According to ML-r2SCAN+rVV10, amorphous Nb16.9P11.7O71.4 (remark: a learned potential made the glass) has a Young's modulus of 59 GPa. At the ML-r2SCAN+rVV10 level, amorphous iron-tellurium-selenium (6 at.% Fe, 89 at.% Te and 5 at.% Se) (remark: a learned potential made the glass) shows a Young's modulus of 20 GPa. According to ML-r2SCAN+rVV10, amorphous Ta15.6W7.1Ti3.7Zr2O71.6 (remark: a learned potential made the glass) has a Young's modulus of 73 GPa. At the ML-r2SCAN+rVV10 level, amorphous Si27.5Mg6.4Al1.8O64.2 (remark: a learned potential made the glass) shows a Young's modulus of 74 GPa. According to ML-r2SCAN+rVV10, amorphous Si:H (53 at.% Si and 47 at.% H, density 1.881 g/cm³) (remark: a learned potential made the glass) has a Young's modulus of 55 GPa. At the ML-r2SCAN+rVV10 level, amorphous P24.6La3.4Sr2.8O69.3 (remark: a learned potential made the glass) shows a Young's modulus of 50 GPa. At the ML-r2SCAN+rVV10 level, amorphous Al21.8Zr11.8Hf3.3O63 (remark: a learned potential made the glass) shows a Young's modulus of 149 GPa. According to ML-r2SCAN, amorphous sodium-yttrium-tantalum (65 at.% Na, 22 at.% Y and 13 at.% Ta) (remark: a learned potential made the glass; the modulus is about 15% above a fully relaxed glass's) has a Young's modulus of 21 GPa.